Estimates for ideal, clean interfaces

surrogate r²SCAN+rVV10 predicts that TiRu(100) on a CoAl(110) substrate has a separation work of 4.14 J/m^2.

surrogate r²SCAN+rVV10 gives AgGaTe2(110) on a RbIO3(11-20) substrate a separation work of 0.52 J/m^2.

surrogate r²SCAN+rVV10 predicts that Fe(100) on an Ir(100) substrate has a separation work of 5.33 J/m^2.

surrogate r²SCAN+rVV10 predicts that Sr(001) on HfGeO4(001) (scheelite structure) (remark: this method failed a lab check: a work of adhesion's change between two substrates) has an ideal work of separation (W_sep) of 2.23 J/m^2.

surrogate r²SCAN+rVV10 predicts that Bi(0001) on MoN(10−10) (δ-MoN structure) (remark: this method has passed no lab check, and failed one on pairs that react) has an ideal work of separation (W_sep) of 0.75 J/m^2.

surrogate r²SCAN+rVV10 gives PdAs2(111) on a TmAu(111) substrate a separation work of 3.05 J/m^2.

surrogate r²SCAN+rVV10 gives ZnO(0001)A on a 6H SiC(0001)A substrate a separation work of 5.7 J/m^2.

surrogate r²SCAN+rVV10 gives the Ca(001)/tetragonal zirconia-structured ZrO2(001) interface (remark: this method failed a lab check: a work of adhesion's change between two substrates) an ideal work of separation (W_sep) of 1.53 J/m^2.

surrogate r²SCAN+rVV10 gives YZn(100) on a V3B4(112) substrate a separation work of 3.15 J/m^2.

surrogate r²SCAN+rVV10 predicts that PtCoO2(11-20) on an Ag(100) substrate has a separation work of 1.81 J/m^2.

surrogate r²SCAN+rVV10 gives Pm-3m ZrRh3(100) on P63mc GaN(10-10) (remark: this method failed a lab check: work of separation) a separation work of 2.94 J/m^2.

surrogate r²SCAN+rVV10 gives B(10-11) on a Sb2Te3(0001) substrate a separation work of 1.81 J/m^2.

surrogate r²SCAN+rVV10 gives Ta(100) on a trigonal SiO2(10-11) substrate (remark: this method failed a lab check: work of separation) a separation work of 3.18 J/m^2.

surrogate r²SCAN+rVV10 gives AuSn(0001) on a CeO2(111) substrate (remark: this method failed a lab check: work of separation) a separation work of 0.9 J/m^2.

surrogate r²SCAN+rVV10 predicts that HoTl(111) on a SnS(100) substrate (remark: this method failed a lab check: work of separation) has a separation work of 1.5 J/m^2.

surrogate r²SCAN+rVV10 predicts that RbTmO2(0001) on a Si(111) substrate has a separation work of 0.5 J/m^2.